# Surrogate-model predictions for possibly hypothetical materials (not simulated directly)

formula	theory	free energy change per solute atom on segregation from the bulk to grain boundaries [eV]
C in Co at 450 K	ML-r2SCAN	-0.69
K-doped Au at 550 K	ML-r2SCAN	-0.98
N in Pt at 600 K	ML-r2SCAN	-0.37
Sn-doped Cu at 700 K	ML-r2SCAN	-0.61
Fe-doped Ta at 550 K	ML-r2SCAN	-0.92
Cd in Au at 550 K	ML-r2SCAN	-0.23
Ca-doped Ni at 750 K	ML-r2SCAN	-1.60
H in Ag at 550 K	ML-r2SCAN	0.00